Machine-learning estimates, not calculations

Calculations on Re on Hf's site next to interstitial N in monoclinic HfO2 with ML-estimated HSE06 yield a binding energy of the pair in charge state +6 of -1.76 eV.